Within ML-DFT (r2SCAN), Ca₃BeAg₂Rh₂N₂ (space group P2/m, No. 10) is found to have a mean ε2 over 800–2500 nm (interband only, no Drude term) of 20.7.